compound & symmetry & functional & Debye temperature T$_{D}$ [K] \\
\hline
C$_{8}$H$_{10}$ClN$_{3}$O$_{2}$ & #9 & ML-r2SCAN+rVV10 & 304 \\